Mg2ZnAs2 (space group P3m1), As vacancy / ML-r2SCAN with HSE06 band edges (remark: further charges may be stable) / transition level above valence band (0/-1): 1.01 eV
Ta5B6 (010) [Cmmm] on top of CaS (100) [Fm-3m] / ML-r2SCAN+rVV10 with HSE06 band edges (remark: this method failed a lab check) / electron barrier: 0.65 eV
In0.125Al0.375Ga0.5N/Al0.4375Ga0.5625N heterojunction, coherently strained to (0001)-oriented GaN / ML-HSE06 + SOC (remark: this method failed a lab check) / hole barrier from the first layer into the second: 0.19 eV
bilayer Ta4Ge2PdSe12 / ML-r2SCAN+rVV10 (remark: this method failed a lab check) / work of separation: 0.333 J/m²